Predictions of a model fitted to DFT for real and hypothetical materials

Formula  Symmetry  Functional  Result
Zn4CdK2As4  Cmcm  ML-r²SCAN  elastic shear modulus 28.1 GPa
La2Al6BTe2Ir  Cmmm  ML-r²SCAN  room-temperature resistivity 51 micro-ohm cm